Estimated by a model fitted to DFT

| formula | symmetry | case | method | migration barrier [eV] |
|---|---|---|---|---|
| zinc-blende boron nitride | F-43m | nitrogen-vacancy-assisted migration of nitrogen-site bromine, q=+1 | ML-predicted r²SCAN | 7.61 |